Estimates, from a fitted model

Pt₃₄Te₁₁ (space group P2₁/c) is characterized by a room-temperature ML-estimated bulk modulus of 169 GPa. Ru₂Pt (space group Fd3̄m) is characterized by a room-temperature ML-estimated bulk modulus of 220 GPa. Ta₀.₇₅Hf₀.₂₅C₀.₉₉₄ is characterized by a room-temperature ML-estimated bulk modulus of 278 GPa. SbIO is characterized by a room-temperature ML-estimated bulk modulus of 28.7 GPa.